Learned estimates of DFT results for materials that may not exist (not simulated directly):

With ML-PBE0, we obtain for substitutional Mg on the Ga site in monoclinic gallium sesquioxide (Ga2O3) (space group No. 12) (remark: further charges may be stable) a transition level above valence band (+1/0) of 0.7 eV.
With ML-r²SCAN+rVV10 with HSE06 band edges, we obtain for a Cc Ga2Se3(010)/P-421m BaTe3(001) heterostructure, lattice match 2 a valence offset (film less substrate) of 0.3 eV.